Machine-learning estimates for materials that may not exist (not calculations):

[ML-DFT-r2SCAN] (213)-oriented stannous oxide surface (I4/mmm): ionization potential = 4.81 eV
[ML-r2SCAN+rVV10] TlVBr6 (C2/c), (111) surface: ionization potential = 6.92 eV
[ML-r2SCAN+rVV10] ammonium hexachloroplatinate(IV) (Fm-3m), (111) slab: ionization potential = 6.86 eV
[ML-r2SCAN+rVV10] (110)-oriented Re₃HSe₄ surface (Cmcm): ionization potential = 5.35 eV
[ML-r2SCAN+rVV10] (112)-oriented NaTl₅Cl₆ surface (C2/m): ionization potential = 5.88 eV
[ML-DFT-r2SCAN] (112)-oriented InGaAs₂ surface (P-4m2): ionization potential = 5.11 eV
[ML-r2SCAN+rVV10] (010)-oriented GeBrCl surface (Pca2₁): ionization potential = 6.90 eV
[ML-r2SCAN+rVV10] (010)-oriented aluminium telluride surface (Cc): ionization potential = 5.36 eV
[ML-DFT-r2SCAN] (112)-oriented SrAg₂O₂ surface (I4₁/amd): ionization potential = 4.58 eV
[ML-DFT-r2SCAN] (010)-oriented BaZn₃In₆Ru₂O₁₇ surface (P2₁/c): ionization potential = 4.73 eV
[ML-DFT-r2SCAN] (001)-oriented tantalum(V) oxide surface (C2/m): ionization potential = 8.25 eV
[ML-DFT-r2SCAN] RuSiP3O11 (R-3c), (10-10) surface: ionization potential = 7.06 eV